Q: What does ML-r2SCAN give for Ag3 Al2 B2(111) surface (Cmmm)?
A: The adsorption energy of H by r2SCAN is -0.27 eV.

Task: estimate the ML-r2SCAN result for dilute-limit Ru incorporation in Y (Fm-3m).
Answer: heat of solution from its element 0.02 eV

Q: What does ML-r2SCAN give for the (11-20) surface of Hf5B3N (P63/mcm)?
A: The surface energy is 2.46 J/m2.

Q: What does ML-r2SCAN give for Si-La-Sc-O glass (cation ratio Si:La:Sc = 82:10:8) (remark: a learned potential made the glass)?
A: The predicted gap with tail states is 4.53 eV.